At the ML-DFT-r2SCAN level, tetragonal Na<sub>5</sub>InF<sub>8</sub> (I-4) shows an E<sub>coh</sub> of 3.96 eV/atom.
At the ML-DFT-r2SCAN level, cubic Mn<sub>2</sub>Al<sub>2</sub>O<sub>7</sub> (Fd-3m) shows an E<sub>coh</sub> of 5.60 eV/atom.
According to ML-r²SCAN+rVV10, SbSe (Pm) has an E<sub>coh</sub> of 2.93 eV/atom.
According to ML-r²SCAN+rVV10, cubic Ag<sub>3</sub>MgTe<sub>4</sub> (P-43m) has an E<sub>coh</sub> of 2.79 eV/atom.
At the ML-r²SCAN+rVV10 level, tetragonal CsScGeTe<sub>4</sub> (I-4) shows an E<sub>coh</sub> of 3.51 eV/atom.
According to ML-DFT-r2SCAN, orthorhombic CaTeP<sub>2</sub>S<sub>7</sub> (Fmmm) has an E<sub>coh</sub> of 3.49 eV/atom.
According to ML-r²SCAN+rVV10, cubic YLu<sub>7</sub>Bi<sub>8</sub> (F-43m) has an E<sub>coh</sub> of 4.41 eV/atom.
According to ML-DFT-r2SCAN, monoclinic Fe<sub>5</sub>Pd<sub>3</sub> (C2/c) has an E<sub>coh</sub> of 4.50 eV/atom.
According to ML-r²SCAN+rVV10, monoclinic Y<sub>8</sub>Ga<sub>3</sub>Sb<sub>3</sub> (C2) has an E<sub>coh</sub> of 4.71 eV/atom.
According to ML-r²SCAN+rVV10, tetragonal Hg<sub>2</sub>GeSiS<sub>4</sub> (I-42m) has an E<sub>coh</sub> of 3.20 eV/atom.
At the ML-DFT-r2SCAN level, trigonal Ga<sub>3</sub>AlO<sub>3</sub> (P-3) shows an E<sub>coh</sub> of 4.74 eV/atom.
According to ML-DFT-r2SCAN, tetragonal YZrPd<sub>6</sub> (P4/mmm) has an E<sub>coh</sub> of 5.21 eV/atom.